Predictions of a model fitted to DFT for materials that may not exist (not first-principles results):

wurtzite-derived MoZn3N4(010), from the bulk band edges
functional: ML-DFT-HSE06
valence band maximum below the vacuum level: 6.14 eV

Al2NdO4Cl(001) (P4/mmm), from the bulk band edges
functional: ML-DFT-HSE06
remark: 4f levels left out
valence band maximum below the vacuum level: 8.43 eV

Ca3BiAs (Pmmn), (010) surface, from the bulk band edges
functional: ML-r²SCAN+rVV10
valence band maximum below the vacuum level: 2.96 eV

Ti2CrNaO6(11-1) (C2/c), from the bulk band edges
functional: ML-r²SCAN+U
valence band maximum below the vacuum level: 6.08 eV

BiK3Se3(110) (P213), from the bulk band edges
functional: ML-DFT-HSE06
valence band maximum below the vacuum level: 5.09 eV

P3O7(100) (C2/c), from the bulk band edges
functional: ML-DFT-HSE06
valence band maximum below the vacuum level: 8.72 eV

CuMgPtO4 (Imma), (103) surface, from the bulk band edges
functional: ML-DFT-HSE06
valence band maximum below the vacuum level: 6.54 eV

BaSi7Ge8As16(111) (P1), from the bulk band edges
functional: ML-DFT-HSE06
valence band maximum below the vacuum level: 4.88 eV

ordered MgSe0.5S0.5(10-11) (P-6m2), from the bulk band edges
functional: ML-DFT-HSE06
valence band maximum below the vacuum level: 5.88 eV

Si8C7 (C222), (011) surface, from the bulk band edges
functional: ML-DFT-HSE06
valence band maximum below the vacuum level: 5.88 eV

TiMg3O5(010) (Cmcm), from the bulk band edges
functional: ML-DFT-r2SCAN
valence band maximum below the vacuum level: 6.68 eV

AlNaS2(10-14) (R-3m), from the bulk band edges
functional: ML-DFT-r2SCAN
valence band maximum below the vacuum level: 5.60 eV